Surrogate-model predictions

α-Al2O3 (space group R-3c, No. 167), F_i–Zn_Al center / ML-predicted HSE06 / binding energy Eb (positive means attraction) for Zn_Al′ + F_i′ ⇌ (Zn_Al–F_i)′′: -0.23 eV
monoclinic HfO2 (space group P21/c), N on O's site next to interstitial K / surrogate HSE06 / binding energy Eb (positive means attraction) for N_O^{•} + K_i^{•} ⇌ (N_O–K_i)^{••}: 0.07 eV
monoclinic Ga2O3, Ta_Ga–F_O center / ML-predicted HSE06 (remark: shallow levels aren't counted) / (+2/+1) CTL above the VBM: 3.27 eV
HfZrO4 (space group Pc), Mg on Zr's site next to interstitial O, an ordered alloy / ML-HSE06 / binding energy Eb (positive means attraction) for neutral defects: 1.61 eV
antiferrodistortive TiSrO3, Ca_Ti–Be_Ti center / ML-estimated HSE06 / binding energy Eb (positive means attraction) for neutral defects: 1.07 eV
tetragonal ZrO2, interstitial vanadium diffusion, 1+ charge state / ML-predicted r2SCAN / migration barrier: 2.27 eV
GaAs, H_i–Ti_Ga center / ML-estimated HSE06 (remark: shallow levels aren't counted) / (+1/0) CTL above the VBM: 0.39 eV
4H-SiC (space group P6_3mc, No. 186), Pt_C–Pd_C center / ML-HSE06 (remark: shallow levels aren't counted) / (+2/+1) CTL above the VBM: 1 eV
2H-WS2, Zr_W–Nb_W center / ML-predicted HSE06 / binding energy Eb (positive means attraction) for Nb_W′ + Zr_W′ ⇌ (Nb_W–Zr_W)′′: -0.55 eV
low quartz (SiO2), K_i–Vac_O center / ML-predicted HSE06 / binding energy Eb (positive means attraction) for neutral defects: 1.57 eV
monoclinic ZnGaInO4 (space group P2/m, No. 10), Sn_In–Na_Zn center, ordered alloy structure / surrogate HSE06 / binding energy Eb (positive means attraction) for Fermi energy at the conduction band edge: 0.38 eV
wurtzite AlN (space group P63mc), B on Al's site next to Mn on Al's site / surrogate HSE06 / binding energy Eb (positive means attraction) for B_Al^{×} + Mn_Al^{•} ⇌ (B_Al–Mn_Al)^{•}: 0.33 eV
hexagonal La2O3 (space group P-3m1), Re on La's site next to interstitial Be / ML-predicted HSE06 (remark: shallow levels aren't counted) / (+2/+1) CTL above the VBM: 3.75 eV
ZnTe, N_Te–Be_Zn center / ML-estimated HSE06 / binding energy Eb (positive means attraction) for neutral defects: -0.06 eV
2H-WSe2 (space group P63/mmc), Ba on W's site next to Sn on W's site / ML-estimated HSE06 / binding energy Eb (positive means attraction) for neutral defects: 0.93 eV
diamond cubic Si (space group Fd-3m), Ga on Si's site next to P on Si's site / estimated HSE06 / binding energy Eb (positive means attraction) for Ga_Si′ + P_Si^{•} ⇌ (Ga_Si–P_Si)^{×}: 0.78 eV
α-quartz GeO2 (space group P3121), Sn on Ge's site next to interstitial Cu / ML-predicted HSE06 / binding energy Eb (positive means attraction) for Sn_Ge^{×} + Cu_i^{••} ⇌ (Sn_Ge–Cu_i)^{••}: 0.11 eV
cubic diamond (C), Ni_i–Cd_C center / ML-HSE06 / binding energy Eb (positive means attraction) for Cd_C′′ + Ni_i^{×} ⇌ (Cd_C–Ni_i)′′: 1.43 eV
GaP, interstitial N (N_i) diffusion, 1+ charge state / ML-r2SCAN / migration barrier: 1.48 eV
β-Si3N4 (space group P63/m), B on Si's site next to Te on N's site / surrogate HSE06 / binding energy Eb (positive means attraction) for B_Si′ + Te_N^{•} ⇌ (B_Si–Te_N)^{×}: 1.9 eV
TiO2 (space group I41/amd), Ge migration by the interstitial mechanism, anatase, charge 0 / surrogate HSE06 / migration barrier: 1.04 eV
CdTe (space group F-43m), Mn migration by the interstitial mechanism, zinc-blende, charge +1 / ML-predicted r2SCAN / migration barrier: 0.63 eV
zincblende ZnS, Li_i–Vac_Zn center / surrogate HSE06 / binding energy Eb (positive means attraction) for neutral defects: 3.64 eV
Nb, vacancy-assisted diffusion of substitutional Cr on Nb sites / ML-r2SCAN / migration barrier: 1.04 eV
rhombohedral AlLaO3 (space group R-3c, No. 167), W_La–Sn_Al center / estimated HSE06 (remark: shallow levels aren't counted) / (-1/-2) CTL above the VBM: 4.93 eV
ZnO, Ti_Zn–Ge_Zn center / ML-predicted HSE06 / binding energy Eb (positive means attraction) for neutral defects: 0.22 eV
bixbyite In2O3, Y_In–Ti_In center / ML-estimated HSE06 / binding energy Eb (positive means attraction) for neutral defects: 0.1 eV
cubic CaF2, S_F–Cd_Ca center / ML-HSE06 (remark: shallow levels aren't counted) / (+4/+3) CTL above the VBM: 0.71 eV
InP, interstitial N (N_i) diffusion, 1- charge state / ML-HSE06 / migration barrier: 1.69 eV
rutile SnO2 (space group P42/mnm), Si on Sn's site next to interstitial Fe / surrogate HSE06 / binding energy Eb (positive means attraction) for Fermi energy at the conduction band edge: 0.55 eV
GaN, interstitial P (P_i) diffusion, 1+ charge state / ML-predicted r2SCAN / migration barrier: 1.19 eV
zinc-blende AlAs (space group F-43m), vacancy of As next to a vacancy of As / ML-HSE06 (remark: shallow levels aren't counted) / (0/-2) CTL above the VBM: 1.58 eV